# Surrogate-model predictions for possibly hypothetical materials

| compound | theory | result |
|---|---|---|
| BeTe(111)B (F-43m)/CaPtO₃(110) (Cmcm) | ML-r2SCAN+rVV10 with HSE06 band edges | VBM of BeTe relative to CaPtO₃ 0.66 eV |
| SrCN₂(01-12) (R-3m)/Si(111) (Fd-3m), fit 3 | ML-r2SCAN+rVV10 with HSE06 band edges | VBM of SrCN₂ relative to Si -2.59 eV |